Rough figures, taken from calculations and perturbed at random.

Question: For a MoxW1−xS2 (x = 0.5)/GeI2 van der Waals heterostructure (remark: this method failed a lab check: barrier for holes), what is the valence-band edge of GeI2 above that of Mo0.5W0.5S2 in approximate r²SCAN+rVV10 with HSE06 band edges? Answer: -0.33 eV.
Property: metastable (-2/-1) CTL below the CBM; system: an In dopant on a Hf site paired with Li at an interstitial site in monoclinic HfO2 (P2_1/c) (remark: some electrons of In_Hf–Li_i(-2) may be the host's own); approximate HSE06 value: 0.43 eV.
When interstitial Ni (Ni_i) diffusion in BN (P6_3/mmc, hexagonal, neutral) is treated with approximate HSE06, the 2D migration barrier in the (0 0 1) plane is 0.19 eV.
For reference, the approximate HSE06 metastable (+3/+4) CTL above the VBM for a Cl dopant on an O site paired with a Ta dopant on a Zr site in monoclinic ZrO2 (P2_1/c) is 0.36 eV.
The approximate r2SCAN migration energy barrier along the [0 1 1] direction for Ti-vacancy-assisted migration of Ti-site vanadium in TiSi2 (Fddd, C54) is 4.4 eV.
Q: What is the approximate r2SCAN interfacial segregation energy (Si bulk reference) for P in place of Ge or Si at the interface of Ge on Si(001) (0.84×10¹⁴ per cm²)? A: about 0.04 eV.
We consider a Mn dopant on a Ga site in hexagonal GaN, for which the approximate HSE06 (+1/+2) CTL above the VBM is about 0.34 eV.
For H at an interstitial site paired with O at an interstitial site in 4H-SiC, the binding energy of the complex (positive means attraction) for H_i• + O_i× → (H_i–O_i)• at the approximate HSE06 level of theory is about 2.32 eV.
The binding energy of the complex (positive means attraction) for neutral pair from neutral constituents obtained with approximate HSE06 for an Al dopant on a Si site paired with a F dopant on a C site in 4H-SiC is 4.34 eV.
In the approximate r²SCAN+rVV10 description of Fm-3m MgO(100) on Fm-3m SrO(100), the ideal work of separation (W_sep) is about 0.65 J m-2.
When the interface of In0.8125Ga0.1875As0.9375Sb0.0625 with In0.3125Al0.6875As0.75Sb0.25, pseudomorphic on InAs(001) is treated with approximate HSE06+SOC, the valence-band edge of In0.8125Ga0.1875As0.9375Sb0.0625 above that of In0.3125Al0.6875As0.75Sb0.25 is about -0.02 eV.
In approximate HSE06, the (+1/+2) CTL below the CBM associated with a C dopant on a Si site paired with Na at an interstitial site in low quartz (SiO2) (remark: C_Si–Na_i can rearrange into a lower defect) is 7.9 eV.
Approximate r2SCAN predicts the vacancy formation energy (Evf) for Nb-vacancy-assisted migration of Nb-site Mn in Nb (Im-3m, bcc) to be 2.99 eV.
With approximate PBE0, the binding energy of the complex (positive means attraction) for N_O′ + v_O•• → (N_O–v_O)• for a N dopant on an O site paired with a missing O atom in C-type Y2O3 is 0.52 eV.
